compound & symmetry & theory & predicted band-gap energy [eV] \\
\hline
K$_{2}$P$_{2}$Sn & C2/m & ML-evGW0 & 2.3 \\
AsGdMnO & R$\bar{3}$m & ML-HSE & 1.5 \\
ordered Zr$_{0.75}$Ti$_{0.25}$Si & Pm & ML-HSE & 0.0 \\
CrNO$_{5}$Ta$_{2}$ & Pmn2$_{1}$ & ML-HSE & 3.1 \\
AgY5Se8 & F-43m & ML-HSE & 2.6 \\
orthorhombic KY$_2$MnO$_5$ & Immm, No. 71 & ML-HSE & 2.5 \\
CaBiInGaO4 & P21/m & ML-HSE & 0.0 \\
AgCsF$_{5}$Ru & Imma & ML-HSE & 2.4 \\
Cl$_{8}$KNaTl$_{2}$ & C2/m & ML-HSE & 3.6 \\
Au$_{2}$SbSe & Cm & ML-HSE & 0.0 \\
Cs2YUSe4 & P2/m & ML-HSE & 0.8 \\
Nb$_{3}$O$_{8}$Si$_{2}$ & Cmce & ML-HSE & 1.1 \\